{"formula": "BeInGeN3", "sg": "Cc", "xc": "ML-DD-r²SCANH with spin-orbit coupling", "E_g^dir − E_g (DD-r2SCANH) [eV]": 0.004}
{"formula": "CaSiN2", "sg": "Pbca", "case": "Te on the N site, growth conditions most conducive to defect formation", "xc": "ML-r²SCAN with HSE06 band edges", "remark": "further charges may be stable", "formation energy E_f of the defect with charge +1 for a Fermi level at the top of the valence band [eV]": 1.88}
{"formula": "Bi2OF4", "sg": "P-1", "xc": "ML-r²SCAN+rVV10", "highest zone-center longitudinal optical phonon frequency [1/cm]": 590}
{"formula": "Y3Ru4Ni4", "sg": "I-43m", "xc": "ML-DFT-r2SCAN", "optical absorption per unit volume of a small spherical particle in water between 400 and 700 nm [μm²/μm³]": 13.1}
{"formula": "BiSe2", "sg": "C2/m", "case": "As on the Se site, growth conditions most conducive to defect formation", "xc": "ML-r²SCAN+rVV10 with HSE06 band edges", "remark": "further charges may be stable", "formation energy E_f of the defect with charge +2 for a Fermi level at the top of the valence band [eV]": 1.14}
{"formula": "IrRu2Al2Pb", "sg": "P4/mmm", "xc": "ML-DFT-r2SCAN", "total density of states (TDOS) at E_F [per eV per atom]": 0.388}
{"formula": "SrCuSbOSe2", "sg": "P21/m", "case": "N on the O site, growth conditions most conducive to defect formation", "xc": "ML-r²SCAN with HSE06 band edges", "remark": "further charges may be stable", "formation energy E_f of the defect with charge -1 for a Fermi level at the top of the valence band [eV]": 3.48}
{"formula": "K6OCl4", "sg": "R-3c", "xc": "ML-r²SCAN+rVV10", "in-plane electron effective mass m*_ab [mₑ]": 0.51}